Within ML-r2SCAN, a (310) slab of Cu3Zn4MnO12 (space group Im-3) is found to have a specific surface energy of 1.12 J m⁻².
Within ML-r2SCAN, the (110) surface of Ti3Zr2 (space group P4/mbm) is found to have a specific surface energy of 1.85 J m⁻².
Within ML-r2SCAN, a (120) slab of YCrSe3 (space group Pnma) is found to have a specific surface energy of 0.69 J m⁻².
The (10-17) surface of KScSe2 (space group R-3m) was studied in ML-r2SCAN, where its specific surface energy equals 0.41 J m⁻².
Within ML-r2SCAN+U, a (11-20) slab of CrNbO3 (space group R3c) is found to have a specific surface energy of 1.46 J m⁻².
Within ML-r2SCAN+D4, a (001) slab of Bi2O2S (space group I4/mmm) is found to have a specific surface energy of 0.59 J m⁻².
A (321) slab of Sr2Cu3O4Cl2 (space group I4/mmm) was studied in ML-r2SCAN, where its specific surface energy equals 0.69 J m⁻².
Within ML-r2SCAN, a (011) slab of V8Te15 (space group P-1) is found to have a specific surface energy of 0.24 J m⁻².
Within ML-r2SCAN, a (110) slab of CeCr2IO8 (space group Cmmm) is found to have a specific surface energy of 0.74 J m⁻².
Within ML-r2SCAN, a (010) slab of Y16Al15MoO48 (space group P-1) is found to have a specific surface energy of 1.75 J m⁻².
Within ML-r2SCAN, a (001) slab of YNbCo (space group P4/nmm) is found to have a specific surface energy of 0.99 J m⁻².
The (001) surface of Ho2Zn(SeO4)2(TeO3)2 (space group P-1) was studied in ML-r2SCAN, where its specific surface energy equals 0.47 J m⁻².
Within ML-r2SCAN, a (310) slab of CdGe2SiTe4 (space group I-42m) is found to have a specific surface energy of 0.20 J m⁻².
A (31-1) slab of Tm2Al3Si2 (space group C2/m) was studied in ML-r2SCAN, where its specific surface energy equals 1.21 J m⁻².
A (111) slab of Mg4Ir7Bi6 (space group Im-3m) was studied in ML-r2SCAN, where its specific surface energy equals 0.77 J m⁻².
A (11-21) slab of Ta6CSe2 (space group P-31m) was studied in ML-r2SCAN, where its specific surface energy equals 1.47 J m⁻².